Machine-learning estimates, not calculations

monoclinic HfO₂ (No. 14), defect pair of Lu incorporated on the Hf sublattice and Re incorporated on the Hf sublattice (Lu(Hf)–Re(Hf)) | ML-HSE06 | E_bind (Lu(Hf)′ + Re(Hf)•• -> (Lu(Hf)–Re(Hf))•, positive = bound) 0.54 eV
cubic Sc2O3, Mg on Sc's site next to Na on Sc's site | surrogate HSE06 (remark: shallow levels aren't counted) | ε(-3/-1) − Ev 1.62 eV
2H-WSe₂, defect pair of In incorporated on the W sublattice and a vacancy on the W sublattice (In(W)–V(W)) | ML-estimated HSE06 | E_bind (neutral pair from neutral constituents, positive = bound) 1.24 eV
4H-SiC, defect pair of Al incorporated on the Si sublattice and K in an interstitial position (Al(Si)–Kᵢ) | ML-estimated HSE06 | E_bind (Fermi level at the conduction band minimum, positive = bound) 0.66 eV
diamond cubic Si (Fd-3m), Pd on Si's site next to interstitial Mn | ML-HSE06 | E_bind (Pd(Si)× + Mnᵢ•• -> (Pd(Si)–Mnᵢ)••, positive = bound) 0.93 eV
beta-Ga₂O₃, defect pair of F incorporated on the O sublattice and Se incorporated on the O sublattice (F(O)–Se(O)) | estimated HSE06 | E_bind (F(O)• + Se(O)•• -> (F(O)–Se(O))•••, positive = bound) -0.48 eV
CaF₂ (No. 225), defect pair of Ga incorporated on the Ca sublattice and Ta incorporated on the Ca sublattice (Ga(Ca)–Ta(Ca)) | ML-HSE06 | E_bind (Fermi level at the conduction band minimum, positive = bound) 0.32 eV
wurtzite GaN (P63mc), interstitial H next to interstitial K | ML-estimated HSE06 (remark: shallow levels aren't counted) | Ec − ε(0/+2) 0.9 eV
zircon-type ZrSiO₄, defect pair of N incorporated on the O sublattice and Sb incorporated on the Si sublattice (N(O)–Sb(Si)) | estimated HSE06 (remark: shallow levels aren't counted) | ε(0/+1) − Ev 1.7 eV
CdTe (F-43m), Cr migration by the interstitial mechanism, zinc-blende, charge +1 | ML-estimated r2SCAN | migration barrier 0.5 eV
GeO₂ (No. 136), Ga–vacancy pair moving on the Ge sublattice, rutile, -5 charge state | ML-HSE06 | migration barrier 2.5 eV
AlN, defect pair of La incorporated on the Al sublattice and S incorporated on the N sublattice (La(Al)–S(N)) | ML-estimated HSE06 | E_bind (neutral pair from neutral constituents, positive = bound) 0.23 eV
TiO₂ (No. 136), interstitial Si diffusion, rutile, neutral | ML-r2SCAN | migration barrier 0.81 eV
c-In₂O₃, defect pair of Ba incorporated on the In sublattice and Zr incorporated on the In sublattice (Ba(In)–Zr(In)) | surrogate HSE06 | E_bind (Ba(In)• + Zr(In)• -> (Ba(In)–Zr(In))••, positive = bound) 0 eV
Cu2O (Pn-3m), Pt migration by the interstitial mechanism, cuprite, charge 0 | ML-predicted HSE06 | migration barrier 0.59 eV
zinc-blende AlAs (F-43m), interstitial Mn next to interstitial Ni | estimated HSE06 | E_bind (Mnᵢ× + Niᵢ× -> (Mnᵢ–Niᵢ)×, positive = bound) 0.34 eV
α-Al2O3 (R-3c), B on Al's site next to Sb on Al's site | ML-predicted HSE06 | E_bind (B(Al)× + Sb(Al)•• -> (B(Al)–Sb(Al))••, positive = bound) 0.68 eV
Ta (Im-3m), O migration by the vacancy mechanism, bcc, on Ta's site, paired with a vacancy of Ta | ML-predicted r2SCAN | migration barrier 1.21 eV
C (Fd-3m), Zn on C's site next to interstitial F | ML-predicted HSE06 | E_bind (Zn(C)• + Fᵢ′ + h⁺ -> (Zn(C)–Fᵢ)•, positive = bound) 2.74 eV
TiSi2 (Fddd), Ta migration by the vacancy mechanism, C54, on Si's site, paired with a vacancy of Si | ML-predicted r2SCAN | migration barrier 1.88 eV
ZnO, defect pair of C incorporated on the O sublattice and Cl in an interstitial position (C(O)–Clᵢ) | ML-estimated HSE06 | E_bind (C(O)× + Clᵢ• -> (C(O)–Clᵢ)•, positive = bound) 0.95 eV
Si3N4 (P63/m), vanadium migration by the interstitial mechanism, β-phase, charge +1 | ML-r2SCAN | migration barrier 0.6 eV
tetragonal SrTiO3 (I4/mcm), Cd on Ti's site next to Mg on Ti's site | ML-estimated HSE06 | E_bind (neutral pair from neutral constituents, positive = bound) 0.51 eV
InP, interstitial N diffusion, -1 charge state | estimated r2SCAN | migration barrier 1.59 eV